# Predictions of a model fitted to DFT for materials that may not exist

[ML-r2SCAN] La2Ca3PtGe4 (No. 115) (remark: probably metallic, and in good metals electrons carry most of the heat): κph,min = 0.557 W m⁻¹ K⁻¹
[ML-r2SCAN+rVV10] VPtS5 (No. 63) (remark: probably metallic, and in good metals electrons carry most of the heat): κph,min = 0.615 W m⁻¹ K⁻¹
[ML-r2SCAN] Y5Nb15InGa3 (No. 5) (remark: probably metallic, and in good metals electrons carry most of the heat): κph,min = 0.686 W m⁻¹ K⁻¹
[ML-r2SCAN+U] SrMo(VO4)2 (No. 12): κph,min = 1.04 W m⁻¹ K⁻¹
[ML-r2SCAN] Mg2HfTi3Se8 (No. 42): κph,min = 0.630 W m⁻¹ K⁻¹
[ML-r2SCAN] LiAu4InSn6 (No. 5) (remark: probably metallic, and in good metals electrons carry most of the heat): κph,min = 0.394 W m⁻¹ K⁻¹
[ML-r2SCAN] BeSi6C5 (P3m1): κph,min = 2.86 W m⁻¹ K⁻¹
[ML-r2SCAN] CaPtO3 (Pnma): κph,min = 1.27 W m⁻¹ K⁻¹
[ML-r2SCAN] La9Nb7Co8Sn2Ir14 (No. 119) (remark: probably metallic, and in good metals electrons carry most of the heat): κph,min = 0.645 W m⁻¹ K⁻¹
[ML-r2SCAN] La2MgAl7 (No. 115) (remark: probably metallic, and in good metals electrons carry most of the heat): κph,min = 0.820 W m⁻¹ K⁻¹
[ML-r2SCAN] La2CoIrZn (No. 44) (remark: probably metallic, and in good metals electrons carry most of the heat): κph,min = 0.478 W m⁻¹ K⁻¹
[ML-r2SCAN] Sr3Ag2Zn (No. 123) (remark: probably metallic, and in good metals electrons carry most of the heat): κph,min = 0.380 W m⁻¹ K⁻¹
[ML-r2SCAN] LuNiGe (Pnma) (remark: probably metallic, and in good metals electrons carry most of the heat): κph,min = 0.83 W m⁻¹ K⁻¹
[ML-r2SCAN+rVV10] C5H8As4O4 (Cc): κph,min = 0.644 W m⁻¹ K⁻¹
[ML-r2SCAN] YSc3Ir2 (No. 26) (remark: probably metallic, and in good metals electrons carry most of the heat): κph,min = 0.515 W m⁻¹ K⁻¹
[ML-r2SCAN] Cs2PtGa8 (P4/mmm) (remark: probably metallic, and in good metals electrons carry most of the heat): κph,min = 0.393 W m⁻¹ K⁻¹